# Surrogate-model predictions for real and hypothetical materials (not calculations)

formula, functional, remark, unrelaxed work of separation [J/m²]
Ni3Pt on amorphous SiO2, ML-r2SCAN, a learned potential made the glass, 0.7
crystalline VN electrode on SiO2, ML-r2SCAN, a learned potential made the glass, 0.8
"crystalline Mo3Mg electrode on Al2O3, with 7 interfacial O atoms per nm²", ML-r2SCAN, a learned potential made the glass, 2.3
crystalline Nb3HfC4 on amorphous ZrO2 with 7 O/nm² between them, ML-r2SCAN, a learned potential made the glass, 3.1
"W3Mg electrode on ZrO2, with 4.5 interfacial O atoms per nm²", ML-r2SCAN, a learned potential made the glass, 3.5
crystalline V3TaN4 electrode on Al2O3, ML-r2SCAN, a learned potential made the glass, 1.4
crystalline ZrN electrode on SiO2, ML-r2SCAN, a learned potential made the glass, 1.4
"crystalline Ta3Pd electrode on ZrO2, with 4.5 interfacial O atoms per nm²", ML-r2SCAN, a learned potential made the glass, 3.6
AlPb electrode on HfO2, ML-r2SCAN, a learned potential made the glass, 1.1
AlCd on amorphous ZrO2, ML-r2SCAN, a learned potential made the glass, 1.6
Co3Cu electrode on ZrO2, ML-r2SCAN, a learned potential made the glass, 1.6
"Zr3Cu electrode on Al2O3, with 2 interfacial O atoms per nm²", ML-r2SCAN, a learned potential made the glass, 3.2